Output of a DFT surrogate for materials that may not exist.

At the ML-HSE level, IrMgO₃RuS₃ (space group P1) shows a predicted band gap E_g of 0.2 eV.
At the ML-HSE level, CdHgO₁₂P₄ (space group C2/m) shows a predicted band gap E_g of 4.8 eV.
According to ML-HSE, Pb5Bi17O23(PO4)5 (space group Cm) has a predicted band gap E_g of 3.5 eV.
According to ML-HSE, Ag₂BaSSe (space group P4/nmm) has a predicted band gap E_g of 1.6 eV.
At the ML-HSE level, CdFeSe₂ (space group P-4m2) shows a predicted band gap E_g of 2.2 eV.
According to ML-PBE0, AcHfNbO₆ (space group P2₁/c) has a predicted band gap E_g of 6.2 eV.
According to ML-HSE, Zn2InPS2 (space group Cmc21) has a predicted band gap E_g of 2.5 eV.
According to ML-HSE, TiRu2O6 (space group Cmmm) has a predicted band gap E_g of 0.9 eV.
At the ML-HSE level, MgNd₂O₆Si (space group R-3) (remark: 4f levels left out) shows a predicted band gap E_g of 6.1 eV.
According to ML-HSE, Ba₃MnPd₂Re₂S₇Tl₂ (space group C2/m) has a predicted band gap E_g of 0.9 eV.
At the ML-DD-r2SCANH with spin-orbit coupling level, PtC8O4F12 (space group P21/c) shows a predicted band gap E_g of 6.5 eV.
At the ML-HSE level, CsCuO₁₀Sc₆ (space group Cmcm) shows a predicted band gap E_g of 3.6 eV.
According to ML-HSE, Hf₃O₂₄S₄Si₃ (space group Fmmm) has a predicted band gap E_g of 6.7 eV.
According to ML-HSE, CdHf₂O₆Pb (space group Imm2) has a predicted band gap E_g of 4.2 eV.
At the ML-HSE level, Ba₂NO₅ScW (space group I4mm) shows a predicted band gap E_g of 3.1 eV.
According to ML-HSE, Ca4TiN4 (space group R-3) has a predicted band gap E_g of 2.5 eV.
According to ML-HSE, Co3Ni8Ge6Mo9 (space group C2/m) has a predicted band gap E_g of 0.0 eV.
At the ML-HSE level, CdS₂Zn (space group Cmmm) shows a predicted band gap E_g of 2.6 eV.
At the ML-HSE level, BeCaO₄Ra₂ (space group P-3c1) shows a predicted band gap E_g of 4.1 eV.
At the ML model of an optimally tuned hybrid with spin-orbit coupling level, CdCl₃Rb (space group Pnma) shows a predicted band gap E_g of 6.5 eV.
According to ML-HSE, BaCaMgAs2 (space group Cmc21) has a predicted band gap E_g of 1.4 eV.
According to ML-HSE, CdCr₄K₃O₁₂ (space group Im-3) has a predicted band gap E_g of 0.0 eV.
According to ML-HSE, BrCuI₃Zn (space group P-1) has a predicted band gap E_g of 1.4 eV.
According to ML-HSE, O₇Sb₂Sr₂ (space group P-1) has a predicted band gap E_g of 3.6 eV.
At the ML-HSE level, Ge₅₃Sr (space group F-43m) shows a predicted band gap E_g of 0.4 eV.
At the ML model of an optimally tuned hybrid with spin-orbit coupling level, Lu₆Mo₉Ni₅O₄₄V₂ (space group I-43m) shows a predicted band gap E_g of 3.0 eV.
At the ML-HSE level, F₆Fe₂Na (space group P4₂nm) shows a predicted band gap E_g of 1.4 eV.
At the ML-HSE level, Pu2Bi2O5Te2 (space group I4/mmm) shows a predicted band gap E_g of 0.2 eV.
According to ML-GW (G0W0@r2SCAN), CrLaO3 (space group P63/mmc) has a predicted band gap E_g of 3.6 eV.
According to ML-HSE, AlMg₁₄Sn (space group Amm2) has a predicted band gap E_g of 0.0 eV.
At the ML-HSE level, BeGeH (space group Pnma) shows a predicted band gap E_g of 0.4 eV.
At the ML-HSE level, F₁₄Rb₄Sb₂Sn (space group P-1) shows a predicted band gap E_g of 5.7 eV.